{"compound": "At3CaNa", "space_group": "R3c, no. 161", "method": "ML-r2SCAN", "estimated band gap [eV]": 3.69}
{"compound": "Ag3Ba4Cu", "space_group": "P6/m, no. 175", "method": "ML-r2SCAN", "estimated band gap [eV]": 0.00}
{"compound": "YV2CrOs2", "space_group": "C2", "method": "ML-r2SCAN", "estimated band gap [eV]": 0.00}
{"compound": "MnTaTe5", "space_group": "Cmcm, no. 63", "method": "ML-r2SCAN+rVV10", "estimated band gap [eV]": 0.00}
{"compound": "B6CoIr4Pt10V", "space_group": "Pm, no. 6", "method": "ML-r2SCAN", "estimated band gap [eV]": 0.00}
{"compound": "HfN2Th", "space_group": "I4_1/amd, no. 141", "method": "ML-r2SCAN", "estimated band gap [eV]": 0.00}
{"compound": "AsCs2CuO4", "space_group": "P3_1, no. 144", "method": "ML-r2SCAN", "estimated band gap [eV]": 2.48}
{"compound": "C12H8I2Br2", "space_group": "P-1, no. 2", "method": "ML-r2SCAN+rVV10", "estimated band gap [eV]": 2.92}
{"compound": "Al5PdSr", "space_group": "P4/mmm, no. 123", "method": "ML-r2SCAN", "estimated band gap [eV]": 0.00}
{"compound": "Cl2I4MoRb2", "space_group": "C2/m, no. 12", "method": "ML-r2SCAN+U+rVV10", "estimated band gap [eV]": 0.58}
{"compound": "Sc3RuGa3", "space_group": "C2/m", "method": "ML-r2SCAN", "estimated band gap [eV]": 0.00}
{"compound": "Ba3O5Zr", "space_group": "I-42m, no. 121", "method": "ML-r2SCAN", "estimated band gap [eV]": 3.34}